- Si(111)/MoAl₅ interface: ML-r2SCAN with HSE06 band edges (remark: this method failed a lab check) electron barrier 0.5 eV
- Na₆Ni₃SeS₂O₃ in Cmc2₁: ML-r²SCAN mean electron effective mass 4 m_e
- amorphous Se-Sb-Te (36 at.% Sb and 7 at.% Te, balance Se): ML-r²SCAN (remark: a learned potential made the glass) static dielectric constant 29
- cesium lithium bismuth iodide (Cs₂LiBiI₆) in P3̄m1: ML-HSE predicted band gap 3.0 eV
- scandium gallium oxide (Sc₂Ga₄O₉) in P3̄c1, (112̄2) face: ML-r²SCAN adsorption energy of H by r2SCAN -0.1 eV
- Ga₆Ge₂Mo₉N₂₀ in Cmcm: ML-r²SCAN predicted band gap 0.0 eV
- lutetium gallium sulfide (Lu₅GaS₉) in P1̄, Mg_Lu: ML-DD-RSH-CAM (remark: further charges may be stable) transition level above valence band (0/-1) 0.6 eV
- amorphous Ti51Zr39Zn10 oxide: ML-r2SCAN with HSE06's shift (remark: a learned potential made the glass; this method failed a lab check) predicted Tauc gap 4.2 eV
- barium strontium calcium oxide (Ba₁₂SrCa₇O₂₀) in Pmm2: ML-r²SCAN shear modulus 42 GPa
- lanthanum diselenide in P2₁/c, Hᵢ: ML-HSE (remark: further charges may be stable) transition level above valence band (+1/0) 0.7 eV
- NaCaHI₂ in P4/nmm: ML-r²SCAN hole mass 2.1 m_e
- intermetallic YNi₂Ir in R3̄m: ML-r²SCAN plasma frequency 2.8 eV
- thallium plutonium bromide (TlPuBr₆) in R3̄, (213̄1) face: ML-r2SCAN+rVV10 ionization energy 6.8 eV
- boron monophosphide in R3m, Moᵢ: an ML model of the study of a defect (r2SCAN, against HSE06's band edges) (remark: further charges may be stable) defect's formation energy in mid-gap, under the growth that favours it 6.2 eV
- Zn2SnSiN4 in I-4, temperature: 300: ML-r²SCAN mean lattice thermal conductivity with one isotope of each element at 300 K by the Boltzmann equation in r2SCAN 42 W/(m K)
- titanium magnesium silicide (Ti₃MgSi₂) in P6/mmm, (213̄0) face: an ML model of the study of adsorption in HSE06+D4 (starting from r2SCAN's structures) adsorption energy of N by HSE06+D4 -2.9 eV